TlIn$_3$Cl$_{10}$ (Pmma); ML-r²SCAN; hole mass: 5 m_e
Cs$_2$SrHg$_2$S$_4$ (C2/m); ML-r2SCAN+rVV10; hole mass: 1.4 m_e
Na$_2$TiV$_2$O$_8$ (P$\bar{3}$); ML-r²SCAN; hole mass: 6 m_e
ScBO$_3$ (R32); ML-r²SCAN; hole mass: 2.6 m_e
BaHgTe$_2$ (I$\bar{4}$2d); ML-r2SCAN+rVV10; hole mass: 0.6 m_e
Fe$_6$UO$_{12}$ (R$\bar{3}$); ML-r²SCAN; hole mass: 3.1 m_e
Rb$_3$MoN$_3$ (Cmcm); ML-r²SCAN; hole mass: 3.0 m_e
BaPr$_2$CdSe$_5$ (I4/mcm); ML-r²SCAN; hole mass: 0.7 m_e
Li3NbO4 (Pmn21); ML-r²SCAN; hole mass: 5 m_e
Tl$_6$H$_3$LiN$_8$O$_9$ (P$\bar{1}$); ML-r2SCAN+rVV10; hole mass: 4 m_e
BiIn$_2$O$_4$ (P4/nnc); ML-r²SCAN; hole mass: 3.2 m_e
Rb$_2$BaCd$_2$Se$_4$ (C2/m); ML-r2SCAN+rVV10; hole mass: 1.1 m_e
Eu2CaH8 (Immm); ML-r²SCAN; hole mass: 2.0 m_e
NaFePo$_2$ (I4/mcm); ML-r2SCAN+rVV10; hole mass: 0.6 m_e
KCaBe$_2$(BO$_3$)$_2$F (P6$_3$/m); ML-r²SCAN; hole mass: 4 m_e
Pb$_8$Zr$_7$SnO$_{24}$ (Pm$\bar{3}$m); ML-r²SCAN; hole mass: 0.9 m_e
CsBa$_5$Cl$_{11}$ (C2/m); ML-r2SCAN+rVV10; hole mass: 6 m_e
As$_5$O$_7$I (P2$_1$/c); ML-r2SCAN+rVV10; hole mass: 1.7 m_e
TlScF$_4$ (C2/c); ML-r2SCAN+U; hole mass: 2.3 m_e
RbLiUTe$_3$ (Cmcm); ML-r2SCAN+rVV10; hole mass: 3.2 m_e
Li4Ba6Zn2NF17 (Cmmm), carriers: holes; ML-HSE06 with spin-orbit coupling where it matters, averaged at 300 K, over all directions; mean hole mass in HSE06: 2.4 mₑ
RbZnLuCl$_6$ (P312); ML-r2SCAN+U+rVV10; hole mass: 8 m_e
FrBi(SeO$_4$)$_2$ (P2$_1$); ML-r²SCAN; hole mass: 6 m_e
Fr$_2$CuMgCl$_6$ (C2/m); ML-r2SCAN+U+rVV10; hole mass: 5 m_e